To the reader: each result here is what a machine-learned model estimates the named functional would give, not a calculation or measurement. Some random noise has been added.

Within ML-estimated HSE06, the full dissociation energy (cost of separating the cluster into a vacancy and individual dopants, all neutral) for the vacancy-centred Ga3SnV cluster in diamond-cubic Ge comes to about 2.86 eV.
For reference, the ML-estimated HSE06 binding energy (positive if they attract) (between neutral defects) for S on Si's site next to interstitial Ni in diamond cubic Si (Fd-3m) is 1.0 eV.
In ML-estimated HSE06, the binding energy (neutral pair from neutral constituents, positive if bound) associated with Br on Si's site next to Y on Ge's site in zinc-blende SiGe (F-43m, an ordered alloy) is 3.5 eV.
For the Be–B complex (Be_Si–Bᵢ) in diamond cubic Si (Fd3̄m), the Eb for neutral pair from neutral constituents (energy cost of separating the pair) expected from ML-estimated HSE06 is about 3.6 eV.
Note that the ML-estimated HSE06 cumulative binding energy for a dopant-vacancy complex of composition CAl2V in diamond-cubic Ge (remark: all defects neutral) is 0.9 eV.
Within ML-estimated HSE06, the binding energy (positive if they attract) (between neutral defects) for a Hf substitutional on Si neighboring a Si vacancy (HfSi–VSi) in zinc-blende Si0.5Ge0.5 (modeled as an ordered alloy) comes to 2.7 eV.
